Estimates from a network trained on simulations for known or invented materials.

ML-r2SCAN+rVV10 predicts that arsenene monolayer in contact with Ta(110) has a work of adhesion W_adh for rigid separation of 3.23 J/m2.